Estimates from a network trained on simulations for possibly hypothetical materials (not calculations).

[ML-r²SCAN shifted to the HSE06 gap] K2LiLuH6 [Fm-3m]: predicted absorption onset relative to the band gap = 0.503 eV
[ML-r²SCAN+U shifted to the HSE06 gap] Ge3NpO8 [Cmc2_1]: predicted absorption onset relative to the band gap = 0.178 eV